Surrogate-model predictions

According to surrogate r2SCAN+rVV10, the Sn (110)/Te2SO7 (110) interface (remark: this method failed a lab check: work of separation) has a work of separation W_sep of 0.61 J/m2.
At the surrogate r2SCAN+rVV10 level, P63/mmc ZrNi3(0001) on P63/mmc LiO(10-10) (remark: this method failed a lab check: work of separation) shows a work of separation W_sep of 1.09 J/m2.
According to surrogate r2SCAN+rVV10, the hexagonal C (0001)/TbTe (100) interface has a work of separation W_sep of 0.17 J/m2.
According to surrogate r2SCAN+rVV10, the ThGe (100)/PbS (100) interface (remark: this method failed a lab check: work of separation) has a work of separation W_sep of 1.65 J/m2.
According to surrogate r2SCAN+rVV10, the Nb5Si3 (110)/Ag (100) interface has a work of separation W_sep of 2.51 J/m2.
According to surrogate r2SCAN+rVV10, the LiPd (10-10)/CdSnP2 (110) interface (remark: this method failed a lab check: work of separation) has a work of separation W_sep of 2.19 J/m2.
At the surrogate r2SCAN+rVV10 level, the SiTe2 (01-11)/SrS (100) interface (remark: this method failed a lab check: work of separation) shows a work of separation W_sep of 0.3 J/m2.
According to surrogate r2SCAN+rVV10, the Zr5Te6 (11-20)/YB4 (100) interface has a work of separation W_sep of 1.9 J/m2.
According to surrogate r2SCAN+rVV10, the LaPd3 (110)/NdPdBi (110) interface (remark: this method failed a lab check: work of separation) has a work of separation W_sep of 2.42 J/m2.
According to surrogate r2SCAN+rVV10, Cmcm CaTi2O4(021) on P4/mmm MnGa(001) has a work of separation W_sep of 2.93 J/m2.
According to surrogate r2SCAN+rVV10, the Ir3Si (101)/GdAlO3 (110) interface (remark: this method failed a lab check: work of separation) has a work of separation W_sep of 1.73 J/m2.
According to surrogate r2SCAN+rVV10, the Ta (100)/PtGe (011) interface has a work of separation W_sep of 3.82 J/m2.
At the surrogate r2SCAN+rVV10 level, the HfTe2 (0001)/LuIr2 (111) interface shows a work of separation W_sep of 1.4 J/m2.
According to surrogate r2SCAN+rVV10, the ScAl3C3 (0001)/BaPdS2 (010) interface has a work of separation W_sep of 2.02 J/m2.
At the surrogate r2SCAN+rVV10 level, the Cu3TaS4 (110)/AlInP2 (001) [zincblende (100)] interface shows a work of separation W_sep of 0.85 J/m2.
At the surrogate r2SCAN+rVV10 level, the Ni3P (110)/V3B4 (001) interface shows a work of separation W_sep of 4.96 J/m2.